# Neural-network predictions for real and hypothetical materials (not first-principles results)

Formula	Method	Remark	n-type Schottky barrier height [eV]
NiAs2 on Si(001), with segregated S	ML-r2SCAN with HSE06 band edges	this method failed a lab check	0.46
CaGe<sub>2</sub> contact on SiGe(110)	ML-r2SCAN with HSE06 band edges	this method failed a lab check	0.82
HfPd3 on GaP(001)	ML-r2SCAN with HSE06 band edges	this method failed a lab check	1.17
La<sub>3</sub>Sn<sub>7</sub> contact on AlGaN<sub>2</sub>(000-1)	ML-r2SCAN with HSE06 band edges	this method failed a lab check	2.39